Learned estimates of DFT results for known or invented materials (not simulated directly).

With ML-HSE06 hybrid DFT, we obtain for barium replacing cesium in ordered Cs0.5Rb0.5ZnSb in #164 (remark: further charges may be stable) a (+/0) thermodynamic transition level above the valence band edge of 1.10 eV.
With ML-r2SCAN+rVV10 with HSE06 band edges, we obtain for promethium replacing cadmium in ordered CdSe0.25S0.75 in #160 (remark: further charges may be stable; 4f levels left out) a (+/0) thermodynamic transition level above the valence band edge of 1.67 eV.
With ML-HSE06 hybrid DFT, we obtain for Cr on Sc's site in Gd3Lu4ScH8O8 in P-4 (remark: further charges may be stable) a (+/0) thermodynamic transition level above the valence band edge of 1.19 eV.
With ML-HSE06 hybrid DFT, we obtain for the sulfur vacancy in silver thiogallate (AgGaS2) in #135 (remark: further charges may be stable) a (+/0) thermodynamic transition level above the valence band edge of 0.73 eV.
Calculations on N on O's site in V2O5 in C2/m with ML-DD-RSH-CAM (remark: further charges may be stable) yield a (+/0) thermodynamic transition level above the valence band edge of 1.88 eV.
Calculations on an antimony-on-yttrium antisite in Y3SbO7 in #2 with ML-r2SCAN with HSE06 band edges (remark: further charges may be stable) yield a (+/0) thermodynamic transition level above the valence band edge of 2.46 eV.
Calculations on interstitial P in MgSiP2 in I-42d with ML-HSE06 hybrid DFT (remark: further charges may be stable) yield a (+/0) thermodynamic transition level above the valence band edge of 1.03 eV.
With ML-HSE06 hybrid DFT, we obtain for strontium replacing silver in silver thiophosphate (Ag3PS4) in #31 (remark: further charges may be stable) a (+/0) thermodynamic transition level above the valence band edge of 2.16 eV.
Calculations on a native oxygen interstitial in Ti3SiO8 in #121 with ML-r2SCAN with HSE06 band edges (remark: further charges may be stable) yield a (+/0) thermodynamic transition level above the valence band edge of 1.44 eV.
With ML-r2SCAN with HSE06 band edges, we obtain for the sulfur vacancy in BaRh2Ge4S6 in #61 (remark: further charges may be stable) a (+/0) thermodynamic transition level above the valence band edge of 0.79 eV.
Calculations on chlorine replacing oxygen in La4Zr3O12 in #1 with ML-HSE06 hybrid DFT (remark: further charges may be stable) yield a (+/0) thermodynamic transition level above the valence band edge of 4.41 eV.
With ML-r2SCAN with HSE06 band edges, we obtain for strontium replacing sodium in β-sodium borohydride in #137 (remark: further charges may be stable) a (+/0) thermodynamic transition level above the valence band edge of 6.64 eV.